Properties predicted by machine learning for materials that may not exist.

| Formula | Space group | Functional | Largest spin magnetic moment in an atom-centered sphere [Bohr magnetons] |
|---|---|---|---|
| MgMo3CoO8 | Cm | ML-r2SCAN+U | 2.62 |
| CoBi$_{2}$Te$_{4}$ | C2/m | ML-r2SCAN | 2.12 |
| VZn2Si8 | P-1 | ML-r2SCAN | 1.08 |
| LaFeS | P4/nmm | ML-r2SCAN+rVV10 | 2.59 |
| Ba$_{9}$Cr$_{3}$Fe$_{3}$Sn$_{5}$ | P222$_{1}$ | ML-r2SCAN | 3.29 |
| Sr2MnWO6 | P-1 | ML-r2SCAN+U | 4.24 |
| Ra$_{2}$ScNpS$_{6}$ | P$\bar{1}$ | ML-r2SCAN+rVV10 | 2.31 |
| ZnMnIrO$_{6}$ | P$\bar{3}$1c | ML-r2SCAN+U | 2.57 |
| Ir$_{2}$In$_{2}$B | Cmmm | ML-r2SCAN | 0.28 |
| BaLaV$_{2}$O$_{6}$ | P2 | ML-r2SCAN+U | 1.30 |
| RbCuGa(PO$_{4}$)$_{2}$ | P2$_{1}$/c | ML-r2SCAN+U | 0.75 |
| Ba$_{3}$VCoAg$_{12}$Ir$_{2}$ | P4mm | ML-r2SCAN | 2.13 |
| TcMnP | Pnma | ML-r2SCAN | 2.89 |
| CuMn$_{3}$AlO$_{8}$ | P1 | ML-r2SCAN+U | 3.20 |
| CaMgFe$_{2}$F$_{8}$ | Cmmm | ML-r2SCAN+U | 3.47 |
| Zn2MnTa2O8 | C2/c | ML-r2SCAN+U | 4.25 |
| ReOF$_{4}$ | P6$_{3}$/m | ML-r2SCAN+rVV10 | 0.38 |
| Ti$_{3}$CuFe | C2/m | ML-r2SCAN | 1.29 |
| Ti$_{3}$Mn$_{2}$Ga$_{3}$PdRu$_{3}$ | P6$_{3}$/mmc | ML-r2SCAN | 3.40 |
| SrTiZn$_{8}$Ni$_{5}$Pt | P4/mmm | ML-r2SCAN | 0.77 |
| V$_{2}$KTe$_{5}$Se | Cm | ML-r2SCAN+rVV10 | 1.44 |
| Ta$_{2}$Mn$_{3}$Si$_{4}$ | P2$_{1}$/c | ML-r2SCAN | 2.48 |
| Co$_{2}$IrZn$_{3}$ | P4/mmm | ML-r2SCAN | 1.58 |
| Mn$_{3}$Mo$_{3}$O$_{13}$ | P$\bar{1}$ | ML-r2SCAN+U | 3.74 |
| La$_{4}$Mn$_{3}$Fe | P2/m | ML-r2SCAN | 3.74 |
| Y$_{2}$FeNbC | P4/mmm | ML-r2SCAN | 2.15 |
| AgMnLiF$_{6}$ | P$\bar{3}$1c | ML-r2SCAN+U | 2.67 |
| Mn$_{6}$FeRu$_{5}$ | C2/m | ML-r2SCAN | 3.53 |
| Zn$_{4}$Ca$_{5}$Co$_{2}$ | P2/m | ML-r2SCAN | 1.58 |
| BaFe$_{4}$Sn$_{12}$ | Im$\bar{3}$ | ML-r2SCAN | 2.35 |
| BaPdCo$_{2}$F$_{8}$ | Pmn2$_{1}$ | ML-r2SCAN+U | 2.60 |
| Sc6Co16Si7 | Fm-3m | ML-r2SCAN | 1.25 |